Within an ML model of a learned potential, amorphous La48Si47Ti5 oxynitride with 21% N is found to have a density of 4.7 g/cm³.